{"formula": "Ti2Ta2O9", "sg": "No. 141", "xc": "ML-PBE0", "static dielectric constant κ": 57.0}
{"formula": "CsBi3Se5", "sg": "No. 62", "xc": "ML-r2SCAN and r2SCAN+rVV10", "static dielectric constant κ": 43.7}
{"formula": "RbLi2FeO3", "sg": "No. 62", "xc": "ML-r2SCANh", "static dielectric constant κ": 10.2}
{"formula": "Al4Ge4Sn4AsP3", "sg": "No. 8", "xc": "ML-r2SCAN+rVV10", "static dielectric constant κ": 13.4}
{"formula": "TiTaO3N", "sg": "No. 38", "xc": "ML-r2SCAN+U", "static dielectric constant κ": 50.9}
{"formula": "Mg8Ta3SiMo3WO24", "sg": "P63/mmc", "xc": "ML-r2SCAN+U and HSE06", "static dielectric constant κ": 13.2}
{"formula": "RaLaAlO4", "sg": "No. 19", "xc": "ML-r²SCAN", "static dielectric constant κ": 20.2}
{"formula": "Ca3Zn2Fe(CO3)6", "sg": "No. 2", "xc": "ML-r2SCAN+U and HSE06", "static dielectric constant κ": 8.6}
{"formula": "BaFe2O(ScO3)2", "sg": "No. 155", "xc": "ML-r2SCAN+U and HSE06", "static dielectric constant κ": 10.0}
{"formula": "Li2TlTaS4", "sg": "I-42m", "xc": "ML-r2SCAN+rVV10", "static dielectric constant κ": 14.5}
{"formula": "PH4AlF4", "sg": "No. 135", "xc": "ML-r2SCAN and r2SCAN+rVV10", "static dielectric constant κ": 4.86}
{"formula": "Li2ZnGeS4", "sg": "No. 31", "xc": "ML-r²SCAN", "static dielectric constant κ": 7.3}
{"formula": "RbSbB2O6", "sg": "Cc", "xc": "ML-r²SCAN", "static dielectric constant κ": 7.0}
{"formula": "GdB3S6", "sg": "No. 58", "xc": "ML-r2SCAN and HSE06", "static dielectric constant κ": 10.1}
{"formula": "Sr2Ge6O11N2", "sg": "No. 8", "xc": "ML-r2SCANh", "static dielectric constant κ": 11.3}
{"formula": "Ba2OClF", "sg": "No. 41", "xc": "ML-r²SCAN", "static dielectric constant κ": 9.6}
{"formula": "Na2Ba2Te2O9", "sg": "P63/mmc", "xc": "ML-r²SCAN", "static dielectric constant κ": 12.2}
{"formula": "MnFe2O4", "sg": "Fd-3m", "xc": "ML-r2SCAN+U, with HSE06's ε∞", "static dielectric constant κ": 16.5}
{"formula": "BiFe3O6", "sg": "P212121", "xc": "ML-r2SCAN+U and HSE06", "static dielectric constant κ": 25.4}
{"formula": "Pd3As2S6", "sg": "No. 164", "xc": "ML-r2SCAN and r2SCAN+rVV10", "static dielectric constant κ": 13.3}
{"formula": "Rb4YSc3S8", "sg": "No. 166", "xc": "ML-r²SCAN", "static dielectric constant κ": 13.8}
{"formula": "Sr2Bi2O2S3", "sg": "No. 12", "xc": "ML-r²SCAN", "static dielectric constant κ": 48.2}
{"formula": "C6H12Cl2GeMo2", "sg": "No. 36", "xc": "ML-r2SCAN and r2SCAN+rVV10", "static dielectric constant κ": 4.88}
{"formula": "GeMnO3", "sg": "No. 148", "xc": "ML-r2SCANh", "static dielectric constant κ": 12.6}